Learned estimates of DFT results (not calculations):

an ML model of the study of adsorption in HSE06 (starting from r2SCAN's structures) predicts that a (103)-oriented surface of Hf2Pt9Ti (space group P4/mmm) has a HSE06 adsorption energy of CO of -1.7 eV.
an ML model of the study of adsorption in HSE06 (starting from r2SCAN's structures) gives the (10-10) surface of Hf3Ti2Ge3 (space group P63/mcm) an adsorption energy E_ads of H at the HSE06 level of -1.4 eV.
an ML model of the study of adsorption in HSE06+D4 (starting from r2SCAN+rVV10's structures) gives a (101)-oriented surface of La3O7Ta (space group Cmcm) an E_ads(S) from HSE06+D4 of 0.0 eV.
an ML model of the study of adsorption in HSE06+D4 (starting from r2SCAN's structures) gives a (010)-oriented surface of H2LiO4V (space group C2/c) an E_ads(H) from HSE06+D4 of -0.2 eV.
an ML model of the study of adsorption in HSE06+D4 (starting from r2SCAN's structures) predicts that the (110) surface of Ga2Ir5CuB2 (space group P4/mbm) has an E_ads(H) from HSE06+D4 of -0.8 eV.
ML-RPBE predicts that a (001)-oriented surface of Hf4Pd5 (space group I4/m) has an adsorption energy of atomic sulfur at the GGA-RPBE level of -2.5 eV.
ML-RPBE predicts that the (103) surface of CaMgCu4Si4 (space group P4/mmm) has an adsorption energy of OH calculated with the RPBE functional of -1.1 eV.
ML-RPBE gives the (010) surface of IrPt3B2 (space group C2/m) an adsorption energy of NH2 calculated with the RPBE functional of -0.5 eV.